cubic InSb (110) on a cubic InP (110) substrate
functional: ML-r²SCAN+rVV10 with HSE06 band edges
valence offset (film less substrate): 0.81 eV

tetragonal PrOCl (001) on a hexagonal BN (0001) substrate
functional: ML-r²SCAN+rVV10 with HSE06 band edges
remark: 4f levels left out
valence offset (film less substrate): -1.31 eV

trigonal Er$_2$O$_2$Se (0001) on a monoclinic ScTaO$_4$ (010) substrate
functional: ML-r²SCAN+rVV10 with HSE06 band edges
remark: 4f levels left out
valence offset (film less substrate): 2.99 eV

rhombohedral Bi$_2$Se$_3$ (0001) on a NaCl-type LiI (100) substrate
functional: ML-r²SCAN+rVV10 with HSE06 band edges
valence offset (film less substrate): 0.33 eV

RbLaS2(0001)/K2Se3(110) heterojunction
functional: ML-r²SCAN+rVV10 with HSE06 band edges
valence offset (film less substrate): 0.23 eV

C54 RuAl$_2$ (111) on a hexagonal BN (0001) substrate
functional: ML-r²SCAN+rVV10 with HSE06 band edges
valence offset (film less substrate): 3.36 eV

tetragonal SnO (001) on an orthorhombic Cd$_2$GeAs$_4$ (100) substrate
functional: ML-r²SCAN+rVV10 with HSE06 band edges
valence offset (film less substrate): 0.14 eV

orthorhombic K$_2$SO$_4$ (001) on an orthorhombic K$_2$S$_3$ (110) substrate
functional: ML-r²SCAN+rVV10 with HSE06 band edges
valence offset (film less substrate): -2.53 eV

I4/mmm Ba4As2O(001) on R-3m RbHoO2(10-14)
functional: ML-r²SCAN+rVV10 with HSE06 band edges
remark: 4f levels left out
valence offset (film less substrate): 2.56 eV

cubic CoCr$_2$O$_4$ (110) on a cubic Si (110) substrate
functional: ML-r²SCAN+rVV10 with HSE06 band edges
valence offset (film less substrate): -1.73 eV

cubic ZnAl$_2$O$_4$ (100) on a monoclinic SrNb$_2$O$_6$ (010) substrate
functional: ML-r²SCAN+rVV10 with HSE06 band edges
valence offset (film less substrate): -0.21 eV

P-3m1 La2O3(01-11) on Fd-3m Si(110), fit 3
functional: ML-r²SCAN+rVV10 with HSE06 band edges
valence offset (film less substrate): -2.99 eV